Estimated by a model fitted to DFT

A Cr_i interstitial paired with an extra, interstitial Fe atom in silicon was studied in ML-estimated HSE06 (remark: shallow levels aren't counted), where its position of the +1/0 level above the VBM equals 1.03 eV.
Vacancy-mediated germanium diffusion in Ir (Fm-3m) (fcc, on Ir's site, paired with a vacancy of Ir) was studied in estimated r2SCAN, where its migration enthalpy equals 2.07 eV.
The 1NN complex of As on the N sublattice with a single Zr atom replacing Al in wurtzite AlN (P63mc) was studied in ML-HSE06 (remark: shallow levels aren't counted), where its +4/+3 level relative to the VBM equals 0.14 eV.
Within ML-predicted HSE06, one Bi atom in place of a host Ge atom adjacent to Ag occupying one Ge site in germanium is found to have a binding energy of the complex formed via Ag_Ge(-1) + Bi_Ge(+1) → Ag_Ge–Bi_Ge(0) of 0.61 eV.
Nb migration by the vacancy mechanism in ZrN (Fm-3m) (rock-salt, on N's site, paired with a vacancy of N) was studied in surrogate r2SCAN, where its migration enthalpy equals 4.17 eV.
A nearest-neighbor pair of an extra, interstitial Cu atom and substitutional Cd on the Si sublattice in alpha-quartz SiO2 was studied in surrogate HSE06, where its neutral-state association energy equals 7.28 eV.
Within surrogate HSE06, a N interstitial beside Ga on the Zn site in wurtzite ZnO (P63mc) is found to have a charge-conserving binding energy for Ga_Zn(+1) + N_i(0) → Ga_Zn–N_i(+1) of 0.13 eV.
Within ML-HSE06, Ca on La's site next to Zn on La's site in rhombohedral LaAlO3 is found to have a neutral binding energy of 0.48 eV.
Within ML-predicted HSE06, Au on interstitial sites carrying total charge +1 in ZnSe (zinc-blende) is found to have an activation energy for migration of 0.46 eV.
Within surrogate HSE06, Al on the Ge site paired with As replacing a Si atom in zinc-blende SiGe (an ordered alloy) is found to have a binding energy (positive if they attract) (Fermi level at mid-gap) of 0.68 eV.
Substitutional B on the Zr site in the first coordination shell of the K_i defect in monoclinic ZrO2 was studied in ML-estimated HSE06, where its energy gain upon B_Zr(0) + K_i(+1) → B_Zr–K_i(+1) equals 1.11 eV.
Within estimated HSE06, S on the O sublattice and Br on the O sublattice on neighbouring sites in monoclinic HfO2 (P21/c) is found to have a binding energy associated with Br_O(+1) + S_O(0) → Br_O–S_O(+1) of 0.49 eV.